# Predictions of a model fitted to DFT for possibly hypothetical materials (not simulated directly)

Within ML-r2SCAN, EuCaMg2In4 (R-3m, #166) is found to have an RMS Fermi velocity of 5.41 ×10⁵ m/s.

Y2AsS (P4/mmm) was studied in ML-r2SCAN, where its RMS Fermi velocity equals 8.6 ×10⁵ m/s.